Neural-network predictions.

crystal	space group	theory	birefringence at long wavelengths
RbWSbO6	Imma, no. 74	ML-r2SCAN shifted to the HSE06 gap	0.038
NiC6O2N6H8	C2/m, no. 12	ML-r2SCAN+rVV10 shifted to the HSE06 gap	0.34
CsRbTlRh3F12	R-3m, no. 166	ML-r2SCAN shifted to the HSE06 gap	0.055
Fe2Al2O5	P4/mmm, no. 123	ML-r2SCAN+U shifted to the HSE06 gap	0.028